Estimates, from a fitted model

For each compound: ML-estimated θ_D [K]; ML-estimated elastic modulus [GPa]; ML-estimated volume per atom [Å^3]
Be$_{4}$MnW, 640 360 9.68
Co$_{3}$CuS$_{6}$, 390 120 15.15
Ce3DySb5, 210 90 28.8
O$_{8}$TiW$_{2}$, 340 90 16.56
Ti2AlC0.86N0.14, 710 270 13.70
CsPrS$_{4}$, 220 44 28.0
CrKTe$_{2}$, 210 53 28.7
Ba$_{3}$In$_{2}$Pt$_{2}$, 160 46 30.7
BaIn$_{3}$Yb, 180 57 30.5
Mn$_{3}$N, 480 230 10.94
As$_{2}$Ca$_{2}$Mg, 330 75 25.3
Ge$_{3}$LaMn, 270 120 19.58
BaRu$_{2}$Si$_{2}$, 290 120 20.4
GeHPd, 260 80 12.11
KH$_{2}$C$_{4}$N$_{4}$, 170 9 15.61
B$_{14}$C$_{3}$Pr$_{5}$Pt$_{6}$, 430 250 12.27
Al$_{4}$CoGd$_{2}$Ge$_{2}$, 350 130 18.79
Ir$_{5}$Lu, 290 300 16.45
Au$_{5}$PSn, 130 50 18.17
AuGe$_{3}$Sr, 260 79 21.3
BaZn$_{2}$, 160 28 26.8
As$_{3}$Nb, 400 200 18.31
B$_{4}$Fe$_{5}$O$_{9}$V$_{2}$, 510 170 9.85
MnO$_{6}$TeTl$_{2}$, 270 100 13.80
Ag$_{2}$PbSe$_{6}$SnZn$_{2}$, 180 43 25.5
Sr$_{2}$CuSe$_{0.1}$Mo$_{0.9}$O$_{6}$, 380 140 12.37
Mo5P0.38Ga2.62, 400 260 14.93
GdPd3C, 250 130 14.93
Ba$_{4}$O$_{9}$PdW$_{2}$, 300 100 16.36
AuHf$_{3}$, 240 190 20.1
IrLaSn, 230 110 22.7
Ca4BiPS, 290 76 27.2